{"compound": "TiSn2Bi4Sb2F9", "space_group": "R3m", "method": "ML-r²SCAN", "sound velocity v_T (shear mode) [km/s]": 1.41}
{"compound": "Pbca ZnSb(001) on a P63/mmc MoSe2(0001) substrate", "method": "ML-r2SCAN+rVV10", "minimum interfacial distance [Å]": 3.13}
{"compound": "K3TiF7", "space_group": "P4/mbm", "method": "ML-HSE06", "electronic dipole polarizability [Å³ per formula unit]": 10.7}
{"compound": "As2Ba4GeMg4Se7", "space_group": "Cc", "method": "ML-r²SCAN", "elastic anisotropy index Aᵁ": 0.257}
{"compound": "Hg2Br3Cl", "space_group": "Cm", "method": "ML-r2SCAN+rVV10", "energy separation ΔE to the next valence band [eV]": 0.022}
{"compound": "P63/mmc Ti3Al(0001) on a Fd-3m ZnCr2O4(100) substrate", "method": "ML-r2SCAN+rVV10", "interfacial dipole energy [eV]": -1.24}
{"compound": "La10Hf7O29", "space_group": "Cc", "method": "ML-r²SCAN", "maximum longitudinal piezoelectric coefficient e_33* [C/m2]": 0.77}
{"compound": "HfIr3/Si(001), with segregated In", "method": "ML-r2SCAN with HSE06 band edges", "remark": "this method failed a lab check", "p-type barrier height [eV]": 0.55}
{"compound": "Be7Cu14Er2Hg7S31", "space_group": "I-42m", "method": "ML-r²SCAN", "remark": "4f moments left out", "magnetic moment per atom [Bohr magnetons per atom]": 0.000}
{"compound": "As4Ca4Ge", "space_group": "P-43n", "method": "ML-r2SCAN+rVV10", "single-crystal elastic constant C11 [GPa]": 97}
{"compound": "Al2Bi3Lu4O18Sc3", "space_group": "P31m", "method": "ML-r2SCANh", "magnetic moment per atom [Bohr magnetons per atom]": 0.000}
{"compound": "BaF5", "space_group": "P6/mmm", "method": "ML-r²SCAN", "vibrational free energy at 100 K [meV atom⁻¹]": 31.7}